These calculated values have been blurred a little, so none is exact

When the Ge_La-N_O complex in hexagonal lanthanum sesquioxide (space group P-3m1, no. 164) is calculated with approximate HSE06 hybrid DFT (remark: the host may rearrange around N_O(+2)), the pair binding energy (positive = bound) for Ge_La⁺ + N_O²⁺ → (Ge_La-N_O)³⁺ is 0.78 eV.